Values estimated by a neural network for known or invented materials:

| compound | symmetry | method | transverse sound speed [km/s] |
|---|---|---|---|
| monoclinic lithium metaphosphate | P2_1/c | ML-r²SCAN | 3.15 |
| monoclinic SrZr(AsO4)2 | C2/m | ML-r²SCAN | 2.92 |
| CsNiH3 | P63/mmc | ML-r²SCAN+U+rVV10 | 1.73 |
| tetragonal Mg2PdAl | P4/mmm | ML-r²SCAN | 2.80 |
| Zr3AuAg3Si2 | P-62m | ML-r²SCAN | 2.72 |
| orthorhombic TiPd4Ge | Cmmm | ML-r²SCAN | 1.98 |
| orthorhombic ordered CaTe0.5S1.5 | Immm | ML-r²SCAN+rVV10 | 2.85 |
| tetragonal Ta2NiPd | P4mm | ML-r²SCAN | 2.36 |
| PrRuSe3 | Pnma | ML-r²SCAN | 2.45 |
| ZrCo6Ge6 | P6/mmm | ML-r²SCAN | 3.57 |
| cubic WV | Pm-3m | ML-r²SCAN | 2.29 |
| Pd5Si4Al | P4/mmm | ML-r²SCAN | 2.49 |
| orthorhombic Zr3BiC | Cmcm | ML-r²SCAN | 2.86 |
| tetragonal Ca5Cu2Ga | I4/mcm | ML-r²SCAN | 2.38 |
| tetragonal Al2CoIn | P4/mmm | ML-r²SCAN | 2.87 |
| orthorhombic Ba2Au6AlSi | Immm | ML-r²SCAN | 1.42 |
| AlGa2Cu6NiIr2 | P4/mmm | ML-r²SCAN | 2.40 |
| MnAu2Te6 | C2/m | ML-r²SCAN+rVV10 | 1.45 |
| tetragonal Ti8CoPt3 | P4/mmm | ML-r²SCAN | 2.91 |
| orthorhombic SrCaPd2Al2 | Amm2 | ML-r²SCAN | 2.26 |
| HgC2NH2Br2 | P-1 | ML-r²SCAN+rVV10 | 1.103 |
| hexagonal Gd9Y2Zr9Zn6Sn6Ir7 | P-62m | ML-r²SCAN | 2.16 |
| MgAc2O4 | Imma | ML-r²SCAN | 2.58 |
| trigonal Ca2LaSc3Fe3O12 | P-3m1 | ML-r²SCAN+U | 3.91 |